These calculated values have been blurred a little, so none is exact.

The approximate r2SCAN meta-GGA functional places the lowest energy found relative to the nearest pair (charge -4, 3.61 Å apart) for Be substituting for B paired with a B vacancy in cubic BN (remark: Be_B–v_B(-4) may not be converged; Be_B–v_B can rearrange into a lower defect) at -0.66 eV.
Property: lowest energy found relative to the nearest pair (charge -3, 4.27 Å apart); system: Mg substituting for Ti paired with N substituting for O in anatase TiO2 (No. 141); approximate r2SCAN meta-GGA value: -0.42 eV.
Applied to a substitutional Au atom paired with a substitutional Te atom in diamond cubic Si, approximate r2SCAN meta-GGA gives the lowest energy found relative to the nearest pair (charge -1, 3.85 Å apart) as about 1.02 eV.
For N substituting for O paired with Y substituting for Zr in monoclinic ZrO2, the lowest energy found relative to the nearest pair (charge -2, 3.88 Å apart) at the approximate r2SCAN meta-GGA level of theory is about -0.20 eV.
What does approximate r2SCAN meta-GGA give for the lowest energy found relative to the nearest pair (charge +2, 4.8 Å apart) of Si on In's site next to Te on As's site in CuAu-I ordered InGaAs2 (P-4m2, an ordered alloy)? -0.35 eV.
Approximate r2SCAN meta-GGA | Be substituting for Ga paired with N substituting for O in β-Ga2O3 | lowest energy found relative to the nearest pair (charge -2, 4.23 Å apart) | about -0.77 eV
Applied to C substituting for O paired with Mo substituting for In in bixbyite In2O3 (remark: a level of C_O–Mo_In may be missing), approximate r2SCAN meta-GGA gives the lowest energy found relative to the nearest pair (charge +1, 4.03 Å apart) as about 2.16 eV.
Note on Ta substituting for Sn paired with an O vacancy in rutile SnO2 (No. 136): lowest energy found relative to the nearest pair (charge +3, 3.61 Å apart) with approximate r2SCAN meta-GGA is about 0.00 eV.
For a system consisting of N substituting for O paired with Si substituting for Hf in HfO2 (No. 29), the approximate r2SCAN meta-GGA lowest energy found relative to the nearest pair (charge -1, 4.18 Å apart) is 0.23 eV.
With the approximate r2SCAN meta-GGA functional, the lowest energy found relative to the nearest pair (charge +2, 4.4 Å apart) for F on O's site next to Sn on Ga's site in beta-Ga2O3 (C2/m) works out to about -0.5 eV.
When O substituting for As paired with Se substituting for As in zinc-blende GaAs is treated with approximate r2SCAN meta-GGA, the lowest energy found relative to the nearest pair (charge +2, 5.67 Å apart) is about 0.17 eV.
Within approximate r2SCAN meta-GGA, the lowest energy found relative to the nearest pair (charge 0, 3.79 Å apart) for Al substituting for Zn paired with N substituting for O in InGaZnO4 (No. 10, ordered alloy structure) comes to about 0.3 eV.
What does approximate r2SCAN meta-GGA give for the lowest energy found relative to the nearest pair (charge -2, 4.91 Å apart) of an O vacancy paired with a Zr vacancy in m-ZrO2? about 1.67 eV.
For Si substituting for As paired with Si substituting for Ga in cubic GaAs, the lowest energy found relative to the nearest pair (charge 0, 4.7 Å apart) expected from approximate r2SCAN meta-GGA is -0.01 eV.
Within the approximate r2SCAN meta-GGA approximation, the lowest energy found relative to the nearest pair (charge +3, 4.98 Å apart) for Zr substituting for In paired with an O vacancy in bixbyite In2O3 takes the value -0.46 eV.
